Calculated results with some random noise added

silicon (Si), selenium-sulfur pair (Se_Si–S_Si) / approximate HSE06 / pairing energy (positive if bound) for S_Si^• + Se_Si^• -> (S_Si-Se_Si)^••: 2.01 eV
monoclinic hafnium oxide, copper-aluminum pair (Cu_i–Al_Hf) / approximate HSE06 / (1+/2+) defect level below the bottom of the conduction band: 4.78 eV
HZO (HfZrO4) (space group #7), scandium-nitrogen pair (Sc_Hf–N_O), atomically ordered alloy / approximate HSE06 / pairing energy (positive if bound) for neutral pair from neutral constituents: 2.03 eV
quartz-type germanium dioxide, vacancy-silicon pair (Va_Ge–Si_Ge) / approximate HSE06 (remark: Si_Ge–v_Ge(0) has rearranged away from the named sites; the host may rearrange around Si_Ge–v_Ge(0); the host may rearrange around Si_Ge–v_Ge(-2); Si_Ge–v_Ge can rearrange into a lower defect) / (2-/0) defect level above the top of the valence band: 4.07 eV
α-quartz silica (space group #154), magnesium-carbon pair (Mg_Si–C_Si) / approximate HSE06 (remark: C_Si–Mg_Si can rearrange into a lower defect) / pairing energy (positive if bound) for C_Si^× + Mg_Si′′ -> (C_Si-Mg_Si)′′: 0.21 eV
gallium nitride (GaN), phosphorus-phosphorus pair (P_N–P_N) / approximate HSE06 / pairing energy (positive if bound) for neutral pair from neutral constituents: -0.28 eV
alpha-Al2O3 (space group R-3c), Mg on Al's site next to a vacancy of Al / approximate HSE06 (remark: Mg_Al–v_Al(+2) can rearrange into a lower defect; the host may rearrange around Mg_Al–v_Al(+2); Mg_Al–v_Al(+1) can rearrange into a lower defect; the host may rearrange around Mg_Al–v_Al(+1); Mg_Al–v_Al can rearrange into a lower defect) / (1+/2+) defect level above the top of the valence band: 0.6 eV
diamond (carbon), tin-aluminum pair (Sn_C–Al_C) / approximate HSE06 / pairing energy (positive if bound) for Al_C′ + Sn_C^× -> (Al_C-Sn_C)′: -1.57 eV
3C-silicon carbide (space group #216), vacancy-oxygen pair (Va_C–O_C) / approximate HSE06 / (2+/3+) defect level above the top of the valence band: 0.01 eV
2H-tungsten disulfide, hydrogen at an interstitial site (H_i) / approximate HSE06 / (0/1+) defect level above the top of the valence band: 1.19 eV
germanium (Ge), bismuth-aluminum pair (Bi_Ge–Al_Ge) / approximate HSE06 / pairing energy (positive if bound) for Al_Ge′ + Bi_Ge^• -> (Al_Ge-Bi_Ge)^×: 0.62 eV
CuAu-type InGaAs2, tellurium-carbon pair (Te_As–C_As), atomically ordered alloy / approximate HSE06 / pairing energy (positive if bound) for neutral pair from neutral constituents: 1.05 eV